None of the values below was calculated or measured; each is a machine-learned estimate of what the named method would yield. Some random noise has been added.

Note that the ML-r2SCAN dopant segregation energy (positive if the dopant prefers the semiconductor interior to every interface site) for the amorphous Al2Hf2O7/Si(001) interface with substitutional As on the Si site (remark: an idealized interface; a learned potential made the glass) is -0.50 eV.
Our ML-HSE06 estimate of the attachment energy (one extra neutral interstitial joining a neutral cluster, positive if bound) for the complex formed when one H atom in an interstitial position joins a dopant-vacancy complex of composition Sb4V in germanium is about 1.0 eV.
The ML-HSE06 functional places the neutral binding energy (referenced to the two isolated neutral defects, positive if pairing is favoured) for one P atom in place of a host C atom as a nearest neighbour of the Cu-on-Si substitution in SiC (P63mc) at 3.77 eV.
What does ML-HSE06 give for the attachment energy (one extra neutral interstitial joining a neutral cluster, positive if bound) of the Ni_i defect added to a complex of one vacancy and one Be on adjoining lattice sites in silicon? 2.9 eV.
For a system consisting of the N2V complex in Ge (Fd-3m) with one N atom in an interstitial position attached, the ML-HSE06 incremental binding energy (separate cluster and interstitial minus the combined complex, all neutral) is 2.4 eV.
Turning to one Sc atom in an interstitial position in the first coordination shell of the F interstitial in zircon, ZrSiO4, the ML-HSE06 complex binding energy (sum of the two neutral formation energies minus that of the neutral pair) amounts to 6.0 eV.
At the ML-r2SCAN level, the relaxed separation work for the Cu(001)/rock salt-type NbC(110) boundary decorated with F at 13.2 atoms per nm² (remark: not checked against measurements) is 1.1 J/m².
Method: ML-HSE06; property: binding energy (separated minus paired, all defects neutral); structure: the Pd interstitial as a nearest neighbour of Be at a site normally held by Ge in rutile GeO2; value: 6.06 eV.
Going by ML-HSE06, the defect binding energy (pair and separate parts all uncharged, positive means bound) for an extra Zn atom between lattice sites paired with one W atom in an interstitial position at nearest-neighbour distance in germanium should be about 1.1 eV.
Turning to a pair of adjacent defects in SnO2 (P42/mnm) comprising C at an interstitial site and a vacant O site, the ML-HSE06 neutral-pair binding energy (positive when the pair is more stable than its separate neutral parts) amounts to 1.8 eV.
This section concerns a complex of an interstitial B atom and Mn on the Si sublattice at nearest-neighbour separation in SiGe, ordered as zinc blende (the real alloy is random), whose neutral binding energy (referenced to the two isolated neutral defects, positive if pairing is favoured) in ML-HSE06 is about 3.6 eV.
The predicted relaxed work of separation (impurity left on the energetically preferred surface) for a film of Cr(110) on N-ended ε-TaN-type TaN(11-21) with an amount of O equivalent to 0.17 ML at the interface (remark: this method has passed no lab check, and failed one on pairs that react), using ML-r2SCAN+rVV10, is 2.8 J/m².
